KIn5Zr2(AlO3)8 in #148, (0001) facet by ML-r²SCAN => E_vac − E_VBM 5.18 eV
RbMgAlS3 in #63, (101) facet by ML-r²SCAN => E_vac − E_VBM 5.29 eV
K3Ta(O2)4 in I-42m, (110) surface by ML-r²SCAN => E_vac − E_VBM 4.16 eV
Rb3Ca2SbS6 in #12, (131) facet by ML-r²SCAN => E_vac − E_VBM 4.53 eV
Ra2CuO3 in #71, (011) facet by ML-r2SCAN+U+rVV10 => E_vac − E_VBM 2.36 eV
LiIO4 (lithium periodate) in #14, (100) facet by ML-r2SCAN+U => E_vac − E_VBM 8.36 eV
Cs11U3Sb3Se9S8 in #157, (0001) facet by ML-r2SCAN+rVV10 => E_vac − E_VBM 2.66 eV
K3In2AlTe6 in #140, (110) facet by ML-r2SCAN+rVV10 => E_vac − E_VBM 3.53 eV